{"formula": "Na2CdTe2", "sg": "P-4m2", "xc": "ML-r2SCAN+rVV10", "remark": "without LO-TO splitting", "highest Γ-point phonon frequency [cm^-1]": 181}
{"formula": "Zr3MoN6", "sg": "Ibca", "xc": "ML-r2SCAN meta-GGA", "remark": "without LO-TO splitting", "highest Γ-point phonon frequency [cm^-1]": 803}
{"formula": "RuTeS", "sg": "P2_1/c", "xc": "ML-r2SCAN meta-GGA", "remark": "without LO-TO splitting", "highest Γ-point phonon frequency [cm^-1]": 368}
{"formula": "Sc2TeS2", "sg": "Fdd2", "xc": "ML-r2SCANh", "remark": "without LO-TO splitting", "highest Γ-point phonon frequency [cm^-1]": 344}
{"formula": "Mg2Sn2AsN3", "sg": "C2", "xc": "ML-r2SCANh", "remark": "without LO-TO splitting", "highest Γ-point phonon frequency [cm^-1]": 598}
{"formula": "Cu2CdBaO4", "sg": "I-42m", "xc": "ML-r2SCAN+rVV10", "remark": "without LO-TO splitting", "highest Γ-point phonon frequency [cm^-1]": 563}
{"formula": "Li4Fe4Cu4O11", "sg": "Pc", "xc": "ML-r2SCAN+U", "remark": "without LO-TO splitting", "highest Γ-point phonon frequency [cm^-1]": 667}
{"formula": "La2CoSnO6", "sg": "R-3", "xc": "ML-PBEsol+U", "remark": "without LO-TO splitting", "highest Γ-point phonon frequency [cm^-1]": 648}
{"formula": "Cs2Ga2As2O", "sg": "C2/m", "xc": "ML-r2SCAN+rVV10", "remark": "without LO-TO splitting", "highest Γ-point phonon frequency [cm^-1]": 643}
{"formula": "AlInCo2Ag4F14", "sg": "P-1", "xc": "ML-r2SCAN+U", "remark": "without LO-TO splitting", "highest Γ-point phonon frequency [cm^-1]": 601}
{"formula": "Rb2Cu3AcF12", "sg": "R-3m", "xc": "ML-r2SCAN meta-GGA", "remark": "without LO-TO splitting", "highest Γ-point phonon frequency [cm^-1]": 519}
{"formula": "SrNd2O4", "sg": "Fd-3m", "xc": "ML-r2SCAN meta-GGA", "remark": "without LO-TO splitting", "highest Γ-point phonon frequency [cm^-1]": 520}